Machine-learning estimates for materials that may not exist (not calculations).

When Pt2AuAl [P4/mmm, tetragonal] is calculated with ML-r²SCAN, the ωp,min is 4.88 eV.
We ran ML-r²SCAN on ordered Co5NiSn1.5Ge1.5 [P1, triclinic] and found that its ωp,min is 2.04 eV.